| Crystal | Symmetry | Functional | Compression modulus [GPa] |
|---|---|---|---|
| Ga4IrCo | P4/mmm, No. 123 | ML-r2SCAN | 142 |